{"formula": "O5 Sr2 Y2", "sg": "P2/c, monoclinic", "xc": "ML-r2SCAN meta-GGA", "elastic anisotropy index Aᵁ": 0.50}
{"formula": "Re1 Sc4 Ti5", "sg": "P4/mmm, tetragonal", "xc": "ML-r2SCAN meta-GGA", "elastic anisotropy index Aᵁ": 0.61}
{"formula": "Yb3In", "sg": "P63/mmc", "xc": "ML-r2SCAN meta-GGA", "elastic anisotropy index Aᵁ": 0.240}
{"formula": "As2 Ca1 Mn1 Rh1", "sg": "I-4m2, tetragonal", "xc": "ML-r2SCAN meta-GGA", "elastic anisotropy index Aᵁ": 1.14}